Sc-Zr compound Sc₇Zr₂ (space group Cmcm); ML-DFT (r2SCAN); elastic constant (C12) 37 GPa
CaSrZnP₂ (calcium strontium zinc phosphide) (space group Cmc2₁); ML-r2SCAN+rVV10 and r2SCAN; elastic constant (C12) 39 GPa
C2S (space group C2); ML-r2SCAN+U; elastic constant (C12) 61 GPa
Ag₂Au₄Ga₅ScSr₃ (space group R3m); ML-DFT (r2SCAN); elastic constant (C12) 55 GPa
Ba4SrMn2O9 (space group C2/c); ML-DFT (r2SCAN); elastic constant (C12) 61 GPa
Bi3Pt3O11 (space group Pn-3); ML-DFT (r2SCAN); elastic constant (C12) 116 GPa
BaIrAu3 (space group I4mm); ML-DFT (r2SCAN); elastic constant (C12) 65 GPa
TaPd6Au (space group P4/mmm); ML-DFT (r2SCAN); elastic constant (C12) 163 GPa